ML estimates (not calculations)

| Formula | Method | Unrelaxed work of separation [J/m²] |
|---|---|---|
| 1L SnSe in contact with W(111) | ML-r2SCAN+rVV10 | 4.11 |
| 1L GaTe in contact with Co(0001) | ML-r2SCAN+rVV10 | 0.98 |
| 1L PbI2 in contact with NiAl(110) | ML-r2SCAN+rVV10 | 0.23 |
| monolayer PdSe2 on Ir(111) | ML-r2SCAN+rVV10 | 2.70 |